Estimates for ideal, clean interfaces

- HfSi<sub>2</sub>(021)/Pd(100) interface: ML-r2SCAN+rVV10 ideal work of separation 4.35 J/m²
- TiIr<sub>3</sub>(111)/LaRh<sub>2</sub>(111) interface: ML-r2SCAN+rVV10 ideal work of separation 3.8 J/m²
- PdSe<sub>2</sub>(001)/BaZnO<sub>2</sub>(01-12) interface: ML-r2SCAN+rVV10 ideal work of separation 0.79 J/m²
- P6/mmm MgB2(0001) on Im-3m Na(111): ML-r2SCAN+rVV10 ideal work of separation 1.92 J/m²
- Im-3m Fe(110) on I41/amd ScVO4(110): ML-r2SCAN+rVV10 (remark: this method failed a lab check: work of separation) ideal work of separation 1.78 J/m²
- trigonal SiO<sub>2</sub>(10-10)/Ta<sub>2</sub>O<sub>5</sub>(100) interface: ML-r2SCAN+rVV10 ideal work of separation 3.44 J/m²
- Pm-3m HoTl(110) on P-6m2 WC(11-20): ML-r2SCAN+rVV10 ideal work of separation 3.57 J/m²
- Fm-3m Co(111) on P63/mmc Ti2GaN(0001): ML-r2SCAN+rVV10 ideal work of separation 5.28 J/m²